A fitted model's guesses for materials that may not exist (not simulated directly):

crystal  space group  system  theory  ionization energy [eV]
aluminum phosphide (AlP)  No. 186  (11-20) surface  ML-r²SCAN  6.00
Na3NbSe4 (100) surface  No. 33  -  ML-r²SCAN  5.25
KInSnSe4 (100) surface  No. 14  -  ML-r²SCAN  5.79
CaMn3Sn4O12 (100) surface  No. 204  -  ML-r²SCAN+U  4.56